Estimated by a model fitted to DFT

Compound & Space group & System & Functional & Remark & Result \\
\hline
α-quartz silicon dioxide & P3$_{2}$21 & complex formed by Sn on the Si site and K at an interstitial site & ML-predicted HSE & - & binding energy (positive if they attract) (between neutral defects) 2.67 eV \\
HfO2 & Pca21 & Ca on Hf's site next to La on Hf's site & ML-estimated HSE & shallow levels aren't counted & transition level above valence band (0/-1) 0.92 eV \\
alpha-aluminium oxide & - & complex formed by C on the O site and Li on the Al site & ML-predicted HSE & - & binding energy (positive if they attract) (C_O(+4) + Li_Al(0) → C_O–Li_Al(+4)) 5.61 eV \\
C & Fd-3m & Cl on C's site next to N on C's site & surrogate HSE & - & binding energy (positive if they attract) (Cl_C(0) + N_C(-1) → Cl_C–N_C(-1)) 4.03 eV \\
cubic yttrium(III) oxide & - & complex formed by Sn on the Y site and an O vacancy defect & surrogate HSE & shallow levels aren't counted & transition level above valence band (+3/+2) 2.72 eV \\
bromellite (beryllia) & - & complex formed by S on the O site and a Be vacancy defect & ML-estimated HSE & shallow levels aren't counted & transition level above valence band (+1/0) 1.89 eV \\
AlAs & F-43m & Co migration by the interstitial mechanism, zinc-blende, charge +1 & ML-estimated HSE & - & migration barrier 0.66 eV \\
beta-Si3N4 & P63/m & Sc on Si's site next to a vacancy of Si & ML-estimated HSE & shallow levels aren't counted & transition level above valence band (-1/-2) 1.88 eV \\